However they are worded, all statements below give machine-learned estimates of the named method's results, not calculations or measurements. Some random noise has been added.

The surrogate r2SCAN meta-GGA number for the relaxed separation energy per unit area of an overlayer of indium(101) on magnesium diboride (10-11) (aluminium diboride structure) with chromium at 1.29 monolayer coverage at the buried interface (remark: not checked against measurements) is about 3.0 J/m^2.
For a system consisting of a substitutional Cl impurity adjacent to a substitutional F impurity (Cl_{Ge}–F_{Ge}) in Ge, the surrogate HSE06 hybrid DFT Eb for neutral pair from neutral constituents (energy cost of separating the pair) is 2.2 eV.
The value we adopt for the surrogate r2SCAN meta-GGA relaxed interfacial work of separation of ruthenium dioxide (110) (rutile structure) coated with indium(101), with 9.2e14 chlorine atoms per square centimetre at the boundary (remark: not checked against measurements) is 1.0 J/m^2.
Applied to the (V_O–Ca_N) defect complex in disilicon dinitride oxide (Si₂N₂O) (Cmc2₁, #36), surrogate HSE06 hybrid DFT gives the binding energy (positive if they attract) (between neutral defects) as about 3.1 eV.
